# Learned estimates of DFT results for possibly hypothetical materials (not first-principles results)

Crystal & Method & Remark & Ideal work of separation (W$_{sep}$) [J/m2] \\
\hline
Cu$_{3}$Sn(001) [Pmmn] on a Sr$_{4}$As$_{2}$O(001) [I4/mmm] substrate, fit 2 & ML-r²SCAN+rVV10 & this method failed a lab check & 0.99 \\
SiO$_{2}$(100) [P4$_{1}$2$_{1}$2] on a CuInS$_{2}$(101) [I-42d] substrate & ML-r²SCAN+rVV10 & this method failed a lab check & 1.86 \\
P63/mmc YSF(0001) on Pnma BiCuS2(100) & ML-r²SCAN+rVV10 & this method failed a lab check & 0.54 \\
MoC(10-10) [P-6m2] on an Ag$_{2}$BaS$_{2}$(0001) [P-3m1] substrate & ML-r²SCAN+rVV10 & this method failed a lab check & 0.99 \\
Fm-3m Cu(111) on R3m GeTe(11-20) & ML-r²SCAN+rVV10 & this method failed a lab check & 1.52 \\
SrNiF$_{6}$(11-20) [R-3m] on a MgS(100) [Fm-3m] substrate & ML-r²SCAN+rVV10 & this method failed a lab check & 1.10 \\
Ga$_{7}$Te$_{10}$(01-12) [R32] on a SrBi$_{2}$O$_{4}$(100) [C2/m] substrate & ML-r²SCAN+rVV10 & this method failed a lab check & 0.38 \\
In$_{4}$Se$_{3}$(010) [Pnnm] on a HoTl(110) [Pm-3m] substrate & ML-r²SCAN+rVV10 & this method failed a lab check & 1.20 \\
Fm-3m Pt(100) on P63/mmc AlTi4N3(0001), fit 2 & ML-r²SCAN+rVV10 & this method failed a lab check & 6.74 \\
TiAl(110) [P4/mmm] on a ScAlO$_{3}$(001) [Pnma] substrate & ML-r²SCAN+rVV10 & this method failed a lab check & 1.88 \\
Fm-3m CaF2(111) on Fm-3m PbS(100) & ML-r²SCAN+rVV10 & this method failed a lab check & 0.33 \\
Sb$_{2}$Te(0001) [P-3m1] on a Pd$_{2}$B(101) [Pnnm] substrate & ML-r²SCAN+rVV10 & this method failed a lab check & 1.35 \\